Surrogate-model predictions

Within ML-r²SCAN+rVV10, P63/mmc TiSe(10-10) on I41/amd YSi2(101) is found to have a work of separation of 1.47 J/m².
monoclinic Ti8Se3(001) on top of face-centered cubic Al(110) was studied in ML-r²SCAN+rVV10, where its work of separation equals 2.42 J/m².
Within ML-r²SCAN+rVV10, hexagonal NdGa2(10-12) on top of cubic MgAg(110) is found to have a work of separation of 1.73 J/m².
hexagonal Tb(0001) on top of TiSi2(021) [Cmcm] was studied in ML-r²SCAN+rVV10, where its work of separation equals 3.36 J/m².
Pm-3m Ti3AlN(111) on P6/mmm AlB2(0001) was studied in ML-r²SCAN+rVV10, where its work of separation equals 5.86 J/m².
Pm-3m ScPt(110) on Pm-3m K3AuO(110) was studied in ML-r²SCAN+rVV10 (remark: this method failed a lab check: work of separation), where its work of separation equals 1.21 J/m².
Within ML-r²SCAN+rVV10, tetragonal Mn2Au(103) on top of tetragonal Sn(110) is found to have a work of separation of 1.87 J/m².
C2/m HgCdO2(11-1) on P42/mnm MgH2(100) was studied in ML-r²SCAN+rVV10, where its work of separation equals 0.95 J/m².
R-3m PdCoO2(0001) on P-3m1 HfS2(0001) was studied in ML-r²SCAN+rVV10 (remark: this method failed a lab check: work of separation), where its work of separation equals 2.18 J/m².
hexagonal YCu5(11-21) on top of rhombohedral PdCoO2(0001) was studied in ML-r²SCAN+rVV10, where its work of separation equals 4.45 J/m².
cubic LuPd(100) on top of cubic Ge(111) was studied in ML-r²SCAN+rVV10 (remark: this method failed a lab check: work of separation), where its work of separation equals 2.91 J/m².
hexagonal Hf2S(0001) on top of cubic AlAs(100) was studied in ML-r²SCAN+rVV10 (remark: this method failed a lab check: work of separation), where its work of separation equals 2.79 J/m².
Within ML-r²SCAN+rVV10, P63/mmc Os(0001) on Pm-3m Ba3SnO(110) is found to have a work of separation of 1.35 J/m².
orthorhombic AuSn4(010) on top of orthorhombic LaRh(010) was studied in ML-r²SCAN+rVV10, where its work of separation equals 1.98 J/m².
Within ML-r²SCAN+rVV10, cubic Ge(100) on top of tetragonal AgLaOS(001) is found to have a work of separation of 2 J/m².
CsCl-type YbPd(111) on top of rhombohedral Al2O3(0001) was studied in ML-r²SCAN+rVV10 (remark: this method failed a lab check: work of separation), where its work of separation equals 2.54 J/m².